Estimates for ideal, clean interfaces

Crystal  Method  Work per unit area to separate the interface into two free surfaces [J/m2]
P63/mcm Ti5Si3(0001) on P6/mmm YGa2(0001)  ML-r²SCAN+rVV10  3.37